Compound; Space group; Method; E_vac − E_VBM [eV]
rhombohedral PdGeBr6(01-12) slab; R-3; ML-r2SCAN; 6.97